Estimates for ideal, clean interfaces

{"compound": "Fe(110) on Ti-terminated Mn5Si3-type Ti5Si3(10−11)", "method": "estimated r²SCAN+rVV10", "remark": "this method has passed no lab check, and failed one on pairs that react", "work of separation [J/m²]": 4.25}